Source of all values: a machine-learned model estimating the named method's output, not calculations or measurements. Some random noise has been added.

We consider ZrN(001) covered first with O at a coverage of 3/4 ML and then with Sn(100) (remark: this method has passed no lab check, and failed one on pairs that react), for which the ML-predicted r2SCAN+rVV10 interfacial work of separation (both surfaces relaxed, impurity retained by the one that binds it more strongly) is about 0.43 J/m^2.
For a system consisting of Nb(110) on polar orthorhombic hafnia-structured ZrO2(100) with 13.0 O atoms per square nanometre between them (remark: not checked against measurements), the ML-predicted r2SCAN relaxed work of separation (cost per unit area of detaching the film, with the impurity on the more favourable face) is 1.0 J/m^2.
When an overlayer of W(110) on N-terminated tungsten carbide-structured TaN(10-12) with an amount of H equivalent to 0.17 ML at the buried interface (remark: this method has passed no lab check, and failed one on pairs that react) is treated with ML-predicted r2SCAN+rVV10, the relaxed adhesion energy (work per area to split the interface, minimized over which surface keeps the impurity) is 3.8 J/m^2.
As for Ta(110) in contact with YTaO4(010) across an interface containing an amount of F equivalent to 3/4 ML (remark: not checked against measurements), the impurity-modified work of separation with ML-predicted r2SCAN comes out at 0.6 J/m^2.
Property: work of separation; system: Cu(111) on MoO2(-101) with an amount of P equivalent to 2/3 ML trapped beneath the film (remark: this method has passed no lab check, and failed one on pairs that react); ML-predicted r2SCAN+rVV10 value: about 0.78 J/m^2.
With ML-predicted r2SCAN, the relaxed separation work for Sb(0001) on TaSi2(10-11) with 12.9 atoms of C per square nanometre where the two meet (remark: not checked against measurements) is 0.12 J/m^2.
